HfInAg3O5 (Cm); ML-r2SCAN; B0: 120 GPa
PtOsZr2Sb2 (P-4m2); ML-r2SCAN; electron effective mass m*: 0.72 m₀
VSrO4 (I41/a), temp. 300 K; ML-r2SCAN; κ_lat without phonon-isotope scattering: 3.20 W/mK
WSr2O5 (110) (C2/c), from the bulk band edges; ML-r2SCAN+rVV10; E_vac − E_VBM: 5.48 eV
bismuth metasilicate (Bi2SiO5) (P21/c); ML-r2SCAN+rVV10; ΔHf: -2.03 eV/atom
BiRuO3 (Cc); ML-r2SCAN; B0: 117 GPa
cobalt monosilicide (CoSi) (Pnma), (011) surface; ML-r2SCAN; E_vac − EF: 4.72 eV
Fm-3m Pb(100) on Cmc21 K2S3(110); ML-r2SCAN+rVV10 (remark: this method failed a lab check); separation work: 0.31 J m-2
CrMg2O5 (112) (I4cm); ML-r2SCAN; specific surface energy: 0.65 J m-2
magnesium oxide (MgO), Cl-for-Mg substitution; ML-r2SCAN (remark: further charges may be stable); (1+/0) thermodynamic transition level above the valence band edge: 2.53 eV
LaBaNaSiO5 (Ima2), interstitial O; ML-r2SCAN with HSE06 band edges (remark: further charges may be stable); (1+/0) thermodynamic transition level above the valence band edge: 0.63 eV
crystalline PtZrN2/a-HfO2; ML-r2SCAN (remark: a learned potential made the glass); unrelaxed Wad: 2.06 J m-2
K2Zn2Be3F12 (P213), (100) surface, from the bulk band edges; ML-r2SCAN; E_vac − E_VBM: 8.26 eV
BiPdCo (P213), (110) surface; an ML model of the study of adsorption in HSE06+D4 (starting from r2SCAN's structures); adsorption energy E_ads of CO calculated using HSE06 with the D4 dispersion correction: -1.76 eV
Hf4As5 (20-1) (C2/m); ML-RPBE; H adsorption energy (RPBE): 0.32 eV
Mg3CdSe4 (P-43m); ML-r2SCAN; average lattice thermal conductivity κL at 300 K without isotope scattering (Boltzmann transport equation, r2SCAN): 9.9 W/mK
Ir5RhB4 (C2/m); ML-r2SCAN; shear modulus: 104 GPa
amorphous Zn55Si20Ga17Al8 oxide; ML-r2SCAN+rVV10 (remark: a learned potential made the glass); formation energy: -2.14 eV/atom
PdMg6O8 (100) (Fm-3m), from the bulk band edges; ML-HSE06; E_vac − E_VBM: 6.50 eV
Cs2Ba4In4PdAu4 (I4/mmm); ML-PBEsol; B0: 21.8 GPa
amorphous Ge8Sb11Te73Se8; an ML model of a learned potential; dens.: 5.64 g/cc
YAu3Ga7 (R-3c); ML-r2SCAN; B0: 97 GPa
MgLuGaO4 (Imma); ML-r2SCAN; static εr: 11.9
AlBa2KO4 (P213), vacancy-mediated O self-diffusion, ion charge: -2, path: the easiest; ML-HSE06 on a learned potential's paths; migration barrier: 0.47 eV